Approximate values from a learned model for known or invented materials (not simulated directly):

[an ML model of a dielectric-dependent hybrid + SOC] junction between AgTa0.75Nb0.25O3 and SrZrO3 on KTaO3(001) (remark: this method failed a lab check): band offset VBM(AgTa0.75Nb0.25O3) − VBM(SrZrO3) = 1.07 eV
[ML-r2SCAN] Pt7Cu3 (C2/m): E_form = -0.12 eV per atom
[ML-r2SCAN with hybrid band edges] amorphous Hf0.9La0.1O1.95 on GaN (remark: a learned potential made the glass; this method failed a lab check): conduction band offset (CBO, Hf0.9La0.1O1.95 relative to GaN) = 1.88 eV
[ML-r2SCAN+rVV10] 1L-GeSe/TiC(100): unrelaxed work of separation W_sep = 0.90 J m-2
[ML-HSE06] Ni2VSe2S4Br6 (P-1, no. 2): estimated band gap Eg = 1.92 eV
[ML-HSE06 + SOC] In0.9375Al0.0625P/In0.3125Al0.6875As0.375P0.625 on GaAs(110) (remark: this method failed a lab check): band offset CBM(In0.3125Al0.6875As0.375P0.625) − CBM(In0.9375Al0.0625P) = 0.17 eV
[ML-r2SCAN] SnGeC (P-1) (remark: without LO-TO splitting): highest Γ-point phonon frequency = 1529 1/cm
[ML-r2SCAN] Mn5Ga2Si (C2/m), (20-1) surface: vacuum work function = 4.25 eV